A fitted model's guesses for real and hypothetical materials (not first-principles results):

1. Cu2Cd3Al2TeS6 (space group #2): ML-r2SCAN+rVV10 formation energy from the elements -0.77 eV per atom
2. PdYSb (space group #216): ML-r2SCAN+rVV10 formation energy from the elements -1.26 eV per atom
3. Te6V2O9 (space group #163): ML-PBE0 formation energy from the elements -1.27 eV per atom
4. Al3Sr3N5 (space group #2): ML-r2SCAN+rVV10 formation energy from the elements -1.35 eV per atom
5. TaHf3 (space group I4/mmm): ML-r²SCAN formation energy from the elements 0.10 eV per atom
6. Ni5Cr3Hf12B3C12 (space group #162): ML-r²SCAN formation energy from the elements -0.72 eV per atom
7. Fe10Zn3Mn6La2Ge (space group #123): ML-r²SCAN formation energy from the elements 0.01 eV per atom
8. Sc4C2SbHF (space group R3m): ML-r²SCAN formation energy from the elements -1.32 eV per atom
9. La5Rh3Pt2 (space group I213): ML-r²SCAN formation energy from the elements -0.96 eV per atom
10. Co5Fe6SiGe2 (space group #107): ML-r²SCAN formation energy from the elements -0.18 eV per atom
11. Nb21S8 (space group #87): ML-r²SCAN formation energy from the elements -0.66 eV per atom
12. Lu4Ca2Sr6Se3O20 (space group #2): ML-r²SCAN formation energy from the elements -2.80 eV per atom
13. Pa2IBr5 (space group #1): ML-r2SCAN+U+rVV10 formation energy from the elements -1.50 eV per atom
14. Sc2ZnCr13Mo3 (space group P4332): ML-r²SCAN formation energy from the elements 0.21 eV per atom
15. Sc2Ti3Ba3N8 (space group #19): ML-r²SCAN formation energy from the elements -1.59 eV per atom
16. NbWCsO6 (space group #74): ML-r2SCAN+U formation energy from the elements -2.63 eV per atom